Machine-learning estimates, not calculations

orthorhombic TiSi(210) covered by hexagonal C(0001) / ML-r2SCAN+rVV10 / work of separation: 0.3 J/m²